Rough figures, taken from calculations and perturbed at random

When a sulfur substitutional on oxygen paired with an oxygen-site vacancy in monoclinic hafnium dioxide in P21/c is calculated with approximate hybrid DFT (HSE06) (remark: a level of S_O–v_O may be missing), the binding energy (positive if they attract) (S_O(0) + v_O(0) → S_O–v_O(0)) is -0.03 eV.
We ran approximate DFT (r2SCAN) on interstitial zinc diffusion in zircon-type ZrSiO4 (q = +2) and found that its migration barrier (along [0 0 1]) is 0.22 eV.
We ran approximate DFT (r2SCAN) on molybdenum-vacancy-assisted migration of molybdenum-site tantalum in bcc molybdenum and found that its migration barrier (in all three dimensions) is 0.91 eV.
When a fluorine substitutional on oxygen paired with a hafnium substitutional on aluminum in α-aluminium oxide is calculated with approximate hybrid DFT (HSE06), the transition level below conduction band (+1/0) is 2.07 eV.
We ran approximate hybrid DFT (HSE06) on F on O's site next to a vacancy of Sr in tetragonal SrTiO3 in I4/mcm (remark: sensitive to the host's soft mode; the perfect host can distort, which the reference lacks) and found that its binding energy (positive if they attract) (Fermi level at mid-gap) is -0.1 eV.
We ran approximate hybrid DFT (HSE06) on an arsenic substitutional on silicon paired with a titanium substitutional on silicon in 4H-silicon carbide and found that its binding energy (positive if they attract) (Fermi level at the conduction band's bottom) is 0.14 eV.
When a fluorine substitutional on oxygen paired with a gallium substitutional on germanium in tetragonal germanium oxide is calculated with approximate hybrid DFT (HSE06), the binding energy (positive if they attract) (Fermi level at the conduction band's bottom) is 0.58 eV.
We ran approximate hybrid DFT (HSE06) on a zirconium substitutional on silicon paired with interstitial copper in low quartz (silicon dioxide) and found that its binding energy (positive if they attract) (between neutral defects) is 0.87 eV.